However they are worded, all statements below give machine-learned estimates of the named method's results, not calculations or measurements. Some random noise has been added.

The ML-estimated HSE functional places the binding energy of the complex (neutral pair from neutral constituents, energy cost of separating the pair) for the (Nb$_{\mathrm{i}}$–As$_{\mathrm{N}}$) defect complex in boron nitride (F-43m, cubic) at 0.63 eV.
Within the ML-estimated HSE approximation, the binding energy (positive if they attract) (between neutral defects) for a vacancy of Ca next to Ru on Ca's site in CaF2 (Fm-3m) takes the value 7.4 eV.
As for C_O-Y_Zn in wurtzite zinc oxide, the binding energy (positive if they attract) (between neutral defects) with ML-estimated HSE comes out at about 1.11 eV.
Question: For Cu on Al's site next to interstitial Ru in zinc-blende AlAs (F-43m), what is the binding energy E$_{b}$ (> 0 is attractive) for neutral defects in ML-estimated HSE? Answer: 2.32 eV.
In the ML-estimated HSE description of Sb on W's site next to interstitial Mo in 2H-WS2 (P63/mmc), the binding energy E$_{b}$ (energy cost of separating the pair) for neutral pair from neutral constituents is about 2.4 eV.
ML-estimated HSE predicts the binding energy (positive if they attract) (between neutral defects) for the (C_O–Zr_i) defect complex in cuprite (Cu2O) to be 2.01 eV.
For reference, the ML-estimated HSE association energy (neutral defects, energy cost of separating the pair) for a vacancy of Zr next to F on O's site in HfZrO4 (Pc, an ordered alloy) is about 4.9 eV.
The value we adopt for the ML-estimated HSE pair binding energy (neutral defects, positive = bound) of the phosphorus-tantalum pair (P$_\text{C}$–Ta$_\text{i}$) in 4H-SiC (P6$_3$mc) is 0.7 eV.
